Estimated by a model fitted to DFT

- film of tetragonal TiGa3(001) on tetragonal BaHCl(001): ML-r²SCAN+rVV10 (remark: this method failed a lab check: work of separation) ideal work of separation (W_sep) 0.5 J/m^2
- film of rhombohedral MoS2(0001) on hexagonal GaN(0001)A: ML-r²SCAN+rVV10 ideal work of separation (W_sep) 0.7 J/m^2
- film of hexagonal Nb3Te4(10-10) on cubic MgO(100): ML-r²SCAN+rVV10 (remark: this method failed a lab check: work of separation) ideal work of separation (W_sep) 0.6 J/m^2
- film of cubic Ag(111) on cubic YMg(110): ML-r²SCAN+rVV10 ideal work of separation (W_sep) 2.2 J/m^2
- Fm-3m ZrO2(110) on Fd-3m Ge(110): ML-r²SCAN+rVV10 ideal work of separation (W_sep) 1.1 J/m^2
- P4/nmm BaHBr(001) on P4/nmm BiOI(001): ML-r²SCAN+rVV10 ideal work of separation (W_sep) 0.2 J/m^2
- I4/mmm TiAl3(112) on C2/c SnNb2O6(100): ML-r²SCAN+rVV10 (remark: this method failed a lab check: work of separation) ideal work of separation (W_sep) 1 J/m^2
- film of tetragonal Ti4O5(100) on cubic Ti3InN(100): ML-r²SCAN+rVV10 ideal work of separation (W_sep) 3 J/m^2